Machine-learning estimates, not calculations

With surrogate r²SCAN+rVV10, we obtain for Rh (110) grown on Cr3C2 (001) a separation work of 5.3 J m-2.
With surrogate r²SCAN+rVV10, we obtain for Mg (0001) grown on Ti5Se4 (100) a separation work of 0.6 J m-2.
Calculations on Al-terminated 211 MAX-type Nb2AlC (0001) with an Au (111) overlayer with surrogate r²SCAN+rVV10 (remark: this method has passed no lab check, and failed one on pairs that react) yield an ideal work of separation (W_sep) of 3.4 J m-2.
With surrogate r²SCAN+rVV10, we obtain for Fm-3m Rh2P(111) on P63/mmc Hf(0001) a separation work of 4.1 J m-2.
Calculations on HfC (100) grown on NbIr (100) with surrogate r²SCAN+rVV10 yield a separation work of 3.8 J m-2.
Calculations on P-3m1 PtTe2(0001) on R-3m Pt3Te4(0001) with surrogate r²SCAN+rVV10 yield a separation work of 0.6 J m-2.
Calculations on CoB (001) grown on MoB (001) with surrogate r²SCAN+rVV10 yield a separation work of 4.9 J m-2.
Calculations on Cr2AlC (0001) grown on InSiTe3 (0001) with surrogate r²SCAN+rVV10 (remark: this method failed a lab check: work of separation) yield a separation work of 2.3 J m-2.
Calculations on Ti-terminated 211 MAX-type Ti2SnC (0001) with a La (001) overlayer with surrogate r²SCAN+rVV10 (remark: this method has passed no lab check, and failed one on pairs that react) yield an ideal work of separation (W_sep) of 2.5 J m-2.
Calculations on Na2S (110) grown on ZnAl2O4 (110) with surrogate r²SCAN+rVV10 yield a separation work of 0.9 J m-2.
Calculations on MoP2 (010) grown on Al (100) with surrogate r²SCAN+rVV10 yield a separation work of 1.7 J m-2.
Calculations on MnAl (001) grown on Bi2O2Se (112) with surrogate r²SCAN+rVV10 (remark: this method failed a lab check: work of separation) yield a separation work of 1.9 J m-2.
Calculations on In(101) on KCl(110) (rock salt structure) with surrogate r²SCAN+rVV10 (remark: this method failed a lab check: a work of adhesion's change between two substrates) yield an ideal work of separation (W_sep) of 0.3 J m-2.
Calculations on orthorhombic perovskite-type SrSnO3 (001) with a Ta (110) overlayer with surrogate r²SCAN+rVV10 (remark: this method failed a lab check: a work of adhesion's change between two substrates) yield an ideal work of separation (W_sep) of 4.1 J m-2.
With surrogate r²SCAN+rVV10, we obtain for TaS3 (10-2) grown on VTc (100) a separation work of 3.1 J m-2.
With surrogate r²SCAN+rVV10, we obtain for V3Sn (111) grown on WTe2 (001) a separation work of 1.7 J m-2.
Calculations on LaMg (100) grown on FePt (100) with surrogate r²SCAN+rVV10 yield a separation work of 3.5 J m-2.
Calculations on C2/m TaAs2(20-1) on I4/mmm TaNi2(001) with surrogate r²SCAN+rVV10 yield a separation work of 3.2 J m-2.
Calculations on Cs2O (0001) grown on RbLuSe2 (0001) with surrogate r²SCAN+rVV10 yield a separation work of 0.2 J m-2.
With surrogate r²SCAN+rVV10, we obtain for SrZn2As2 (0001) grown on BaAgSb (0001) a separation work of 0.6 J m-2.
With surrogate r²SCAN+rVV10, we obtain for Fm-3m TiN(100) on P63/mmc Er(0001) a separation work of 2.5 J m-2.
With surrogate r²SCAN+rVV10, we obtain for CoSn2 (101) grown on MgAg (111) a separation work of 1.7 J m-2.
Calculations on ScTe (10-10) grown on Nb4N5 (100) with surrogate r²SCAN+rVV10 yield a separation work of 1.2 J m-2.
Calculations on orthorhombic perovskite-type CaTiO3 (100) with an Y (0001) overlayer with surrogate r²SCAN+rVV10 (remark: this method failed a lab check: a work of adhesion's change between two substrates) yield an ideal work of separation (W_sep) of 2.2 J m-2.
Calculations on Ta5N6 (0001) grown on SrMg2As2 (0001) with surrogate r²SCAN+rVV10 (remark: this method failed a lab check: work of separation) yield a separation work of 2.2 J m-2.
Calculations on WC (10-10) grown on Ge (111) with surrogate r²SCAN+rVV10 (remark: this method failed a lab check: work of separation) yield a separation work of 2.5 J m-2.
With surrogate r²SCAN+rVV10, we obtain for Pt3Ge2 (101) grown on body-centered cubic W (110) a separation work of 4 J m-2.
With surrogate r²SCAN+rVV10, we obtain for SrS (100) grown on LaOF (001) a separation work of 1.2 J m-2.
Calculations on Ni3N (10-11) grown on Y2Si2O7 (110) with surrogate r²SCAN+rVV10 (remark: this method failed a lab check: work of separation) yield a separation work of 1.7 J m-2.
Calculations on HoNiSb (110) grown on CuGaS2 (110) with surrogate r²SCAN+rVV10 yield a separation work of 1.3 J m-2.
With surrogate r²SCAN+rVV10, we obtain for Ta2GaC (0001) grown on HfW2 (100) a separation work of 5.1 J m-2.
With surrogate r²SCAN+rVV10, we obtain for ScAl3 (111) grown on NiSb2 (010) a separation work of 1.6 J m-2.